| Formula | Symmetry | Method | Least unscreened plasma energy over polarisations [eV] |
|---|---|---|---|
| Ca<sub>3</sub>Si<sub>4</sub> | Cmcm | ML-r2SCAN | 1.9 |
| Pt<sub>3</sub>GaGe<sub>5</sub> | P3m1 | ML-r2SCAN | 4.6 |